Estimates, from a fitted model

compound | ML-estimated direct gap [eV]
BiSe0.43S0.57F is 2.07
Nb4K2O11 is 4.01
KTb1.99Ho0.01CuS4 is 2.07
NbBiCa2O6 is 3.69
Cs3Tm2Cl9 is 6.78
Mg3PN is 2.17
CuI4Sb is 1.52
In2Rb3As3 is 1.30